Estimates for ideal, clean interfaces

ML-estimated r²SCAN+rVV10 run on Pm-3m FeNi3(111) on F-43m BAs(110) (remark: this method failed a lab check: work of separation) finished: separation work = 2.66 J/m^2
ML-estimated r²SCAN+rVV10 run on orthorhombic BaPd (010) on tetragonal K2PdCl4 (001) (remark: this method failed a lab check: work of separation) finished: separation work = 1.05 J/m^2
ML-estimated r²SCAN+rVV10 run on cubic Bi4Si3O12 (110) on tetragonal AgTaF6 (001) finished: separation work = 0.62 J/m^2
ML-estimated r²SCAN+rVV10 run on orthorhombic ZrPtGe (100) on tetragonal VNi3 (001) finished: separation work = 4.04 J/m^2
ML-estimated r²SCAN+rVV10 run on trigonal Sc2C (0001) on rock-salt NdS (100) finished: separation work = 1.41 J/m^2
ML-estimated r²SCAN+rVV10 run on interface between Zn (0001) and Ti-terminated Ti2SC (0001) (remark: this method has passed no lab check, and failed one on pairs that react) finished: ideal work of separation (W_sep) = 3.33 J/m^2
ML-estimated r²SCAN+rVV10 run on Pm-3m VIr3(110) on Pna21 CdP2(100) (remark: this method failed a lab check: work of separation) finished: separation work = 2.78 J/m^2
ML-estimated r²SCAN+rVV10 run on L12 HfIr3 (100) on hexagonal Tm (10-10) finished: separation work = 5 J/m^2
ML-estimated r²SCAN+rVV10 run on B2 TbMg (110) on cubic LaPt2 (111) finished: separation work = 2.31 J/m^2
ML-estimated r²SCAN+rVV10 run on tetragonal MoO2 (100) on hexagonal ZnO (10-10) (remark: this method failed a lab check: work of separation) finished: separation work = 0.56 J/m^2
ML-estimated r²SCAN+rVV10 run on tetragonal CuInSe2 (101) on cubic BP (111)B finished: separation work = 0.89 J/m^2
ML-estimated r²SCAN+rVV10 run on hexagonal SrAg5 (0001) on orthorhombic Ni3B (010) finished: separation work = 2.84 J/m^2
ML-estimated r²SCAN+rVV10 run on tetragonal BaNb4O6 (001) on stannite Cu2CdGeTe4 (110) (remark: this method failed a lab check: work of separation) finished: separation work = 0.74 J/m^2
ML-estimated r²SCAN+rVV10 run on fcc Ag (100) on fcc Cu (110) finished: separation work = 2.5 J/m^2
ML-estimated r²SCAN+rVV10 run on cubic BaNbO3 (100) on bcc Ta (110) finished: separation work = 3.04 J/m^2
ML-estimated r²SCAN+rVV10 run on hexagonal Nb2AlC (0001) on monoclinic V2Se9 (110) (remark: this method failed a lab check: work of separation) finished: separation work = 3.16 J/m^2
ML-estimated r²SCAN+rVV10 run on hexagonal YB2 (10-11) on hexagonal InGaO3 (0001) (remark: this method failed a lab check: work of separation) finished: separation work = 2.55 J/m^2
ML-estimated r²SCAN+rVV10 run on rhombohedral Ni3Se2 (10-11) on bcc Na (111) finished: separation work = 1.13 J/m^2
ML-estimated r²SCAN+rVV10 run on monoclinic Pd7Se2 (001) on CsCl-type LiTl (100) finished: separation work = 2.25 J/m^2
ML-estimated r²SCAN+rVV10 run on interface between Na (110) and Ta-terminated Ta2AlC (0001) (remark: this method has passed no lab check, and failed one on pairs that react) finished: ideal work of separation (W_sep) = 1.48 J/m^2
ML-estimated r²SCAN+rVV10 run on tetragonal YSi2 (101) on orthorhombic ZnGeN2 (010) (remark: this method failed a lab check: work of separation) finished: separation work = 2.08 J/m^2
ML-estimated r²SCAN+rVV10 run on body-centered tetragonal In (101) on tetragonal MoSi2 (101) finished: separation work = 1.61 J/m^2
ML-estimated r²SCAN+rVV10 run on body-centered tetragonal In (001) on tetragonal Zr2Si (001) finished: separation work = 2.6 J/m^2
ML-estimated r²SCAN+rVV10 run on hexagonal Zr5Ge3 (0001) on cubic CoAl (100) finished: separation work = 4.8 J/m^2
ML-estimated r²SCAN+rVV10 run on trigonal Ti2O (0001) on orthorhombic HfSi (210) finished: separation work = 3.67 J/m^2
ML-estimated r²SCAN+rVV10 run on ferroelectric orthorhombic HfO2 (100) on rhombohedral BaTiF6 (10-10) finished: separation work = 1.29 J/m^2
ML-estimated r²SCAN+rVV10 run on Pm-3m SrTl(111) on Pm-3m YZn(111) finished: separation work = 1.81 J/m^2
ML-estimated r²SCAN+rVV10 run on rhombohedral PdCoO2 (01-12) on rhombohedral BaSnF6 (11-20) (remark: this method failed a lab check: work of separation) finished: separation work = 0.6 J/m^2
ML-estimated r²SCAN+rVV10 run on fcc Pd (100) on rock-salt KI (110) (remark: this method failed a lab check: work of separation) finished: separation work = 0.83 J/m^2
ML-estimated r²SCAN+rVV10 run on CsCl-type SmRh (100) on tetragonal SnO2 (101) (remark: this method failed a lab check: work of separation) finished: separation work = 3.93 J/m^2
ML-estimated r²SCAN+rVV10 run on P-3m1 Co2AlSi2(0001) on P43212 Cu2S(102) (remark: this method failed a lab check: work of separation) finished: separation work = 1.81 J/m^2
ML-estimated r²SCAN+rVV10 run on fcc Pd (110) on 1T-PdTe2 (0001) finished: separation work = 2.47 J/m^2